crystal; space group; theory; ε2^inter(1.25 eV)
TiTmGe2; Immm; ML-DFT-r2SCAN; 23.6
In3Cu2BIr2Pd; P-3m1; ML-DFT-r2SCAN; 22.6
BiIrSn14; P-6m2; ML-DFT-r2SCAN; 59.3
Sc4IrCo2Ru; R-3m; ML-DFT-r2SCAN; 26.8
Co8FeMn7Ge8; P-62m; ML-DFT-r2SCAN; 24.3
Sr14CdGa7Si7Bi8As; Pmmn; ML-r²SCAN+rVV10; 10.0
Y4Te3S; Cmmm; ML-r²SCAN+rVV10; 15.6
ScTiCoTe4Rh; I4/mmm; ML-DFT-r2SCAN; 19.3
PdPtYb; Pnma; ML-DFT-r2SCAN; 27.3
Y7Pd3Al4; C2/m; ML-DFT-r2SCAN; 28.9
Zr3TiC; Pnma; ML-DFT-r2SCAN; 28.7
Mn2AsSe; Cmcm; ML-DFT-r2SCAN; 13.8